Estimated by a model fitted to DFT

BaNiO₃(10-10)/Rb₂Se(111) was studied in estimated r2SCAN+rVV10, where its work of separation equals 0.7 J/m². Within estimated r2SCAN+rVV10, Ni₃Sn₄(100)/Zr₂Ni(101) is found to have a work of separation of 3.77 J/m². Within estimated r2SCAN+rVV10, Immm Ti3B4(001) on Fm-3m Rh(111) is found to have a work of separation of 5 J/m². Within estimated r2SCAN+rVV10, PdCu₃(111)/hexagonal Co(0001) is found to have a work of separation of 3.47 J/m². Within estimated r2SCAN+rVV10, TiW(110) [bcc (110)]/SrN₂O₆(110) (remark: this method failed a lab check: work of separation) is found to have a work of separation of 3.16 J/m². HfSi(210)/TmIn₃(100) was studied in estimated r2SCAN+rVV10, where its work of separation equals 2.05 J/m². PdHg(101)/Ba₂PCl(0001) was studied in estimated r2SCAN+rVV10 (remark: this method failed a lab check: work of separation), where its work of separation equals 0.46 J/m². Within estimated r2SCAN+rVV10, BaPd(010)/V₂AlC(0001) is found to have a work of separation of 1.69 J/m². I4/mcm Hf2Si(101) on Cmcm BaPd(111) was studied in estimated r2SCAN+rVV10, where its work of separation equals 2.25 J/m². Pm-3m Fe4N(100) on P-6m2 WC(11-20) was studied in estimated r2SCAN+rVV10, where its work of separation equals 5.21 J/m². Within estimated r2SCAN+rVV10, ErMg(111)/SrGa₄(112) is found to have a work of separation of 2.16 J/m². Cu₂HgSiS₄(110)/ThSiO₄(110) was studied in estimated r2SCAN+rVV10, where its work of separation equals 0.63 J/m². RuAl₂(111)/BaGeF₆(01-12) was studied in estimated r2SCAN+rVV10, where its work of separation equals 0.81 J/m². K(110)/V₂AlC(10-10) was studied in estimated r2SCAN+rVV10, where its work of separation equals 0.82 J/m². hexagonal Co(10-11)/V₃Sn(100) was studied in estimated r2SCAN+rVV10, where its work of separation equals 4.02 J/m². Within estimated r2SCAN+rVV10, AgGaS₂(101)/SnF₄(001) is found to have a work of separation of 0.24 J/m². C2/m Ta2Te3(20-1) on Pm-3m HoRh(100) was studied in estimated r2SCAN+rVV10, where its work of separation equals 1.72 J/m². Within estimated r2SCAN+rVV10, Mo(110) on ReB₂(10−10) (rhenium diboride structure) (remark: this method has passed no lab check, and failed one on pairs that react) is found to have a work of separation of 5.61 J/m². Within estimated r2SCAN+rVV10, Tc(10-10)/Ba₂NF(01-12) (remark: this method failed a lab check: work of separation) is found to have a work of separation of 0.78 J/m². Os(0001) on C-terminated Ti₃AlC(111) (antiperovskite structure) was studied in estimated r2SCAN+rVV10 (remark: this method has passed no lab check, and failed one on pairs that react), where its work of separation equals 5.76 J/m². Within estimated r2SCAN+rVV10, ZrRh₃(111)/FeP₂(010) (remark: this method failed a lab check: work of separation) is found to have a work of separation of 4.54 J/m². MgSiN₂(010)/Ta₂O₅(100) was studied in estimated r2SCAN+rVV10, where its work of separation equals 2.78 J/m². P63mc MoN(10-10) on P42/nmc ZrO2(001) was studied in estimated r2SCAN+rVV10 (remark: this method failed a lab check: work of separation), where its work of separation equals 2.06 J/m². Within estimated r2SCAN+rVV10, I4/mcm Cr5B3(112) on P-3m1 CaZn2As2(10-11) (remark: this method failed a lab check: work of separation) is found to have a work of separation of 2.4 J/m².